# Output of a DFT surrogate (not first-principles results)

With ML-DFT (r2SCAN), we obtain for the (213) surface of Fe$_2$TiIn in I4/mmm a workfunction of 4.04 eV.